Crystal & Symmetry & Method & Hole mass [m_e] \\
\hline
CaSrSiO4 & Pnma & ML-r²SCAN+U & 3.4 \\
CsScHf3O8 & R3 & ML-r²SCAN & 6.4 \\
C12H8Cl2CoN4 & P-1 & ML-r²SCAN+rVV10 & 14.4 \\
SiAs2S6 & Fdd2 & ML-r²SCAN & 2.83 \\
Sr4TlSbAsS2Cl7 & I-4 & ML-r²SCAN+rVV10 & 1.36 \\
SrYCuS3 & Pnma & ML-r²SCAN & 1.31 \\
dicalcium diarsenate (Ca2As2O7) & P1 & ML-r²SCAN & 9.6 \\
Cs3LiAs2O7 & P321 & ML-r²SCAN & 15.2 \\